Values estimated by a neural network for real and hypothetical materials (not calculations)

crystal  space group  system  functional  remark  result
TlErS₂(0001) (R3̄m) on BaO₂H₂(101̄) (P2₁/c)  -  -  ML-r2SCAN+rVV10  this method failed a lab check  work of separation 0.41 J/m²
MgEr₂Se₄  Fd3̄m  -  ML-r2SCAN meta-GGA  -  static dielectric constant 12.5
BeMgGeSiN₄  Pc  neutral nitrogen-site vacancy, μ_N at the N-rich limit  ML-r2SCAN meta-GGA  -  formation energy 4.37 eV
KCeGe2S6  P21  -  ML-r2SCAN+rVV10 and HSE06  -  static dielectric constant 9.3
cadmium(II) telluride  Fm3̄m  cadmium diffusion via vacancies, ion charge: 2, path: the easiest  ML-HSE06 on a learned potential's paths  -  migration barrier 0.73 eV
Ta₅C₃O₃(133̄) slab  C2/m  -  ML-DFT (PBEsol)  -  work function 3.66 eV
amorphous Al46Si29Y25 oxynitride with 12% N  -  -  ML-r2SCAN+rVV10  a learned potential made the glass  formation energy -3.07 eV/atom
Y2Mo3O12  Pba2  Cl on O's site  ML-r2SCAN with HSE06 band edges  further charges may be stable  transition level above valence band (+1/0) 3.94 eV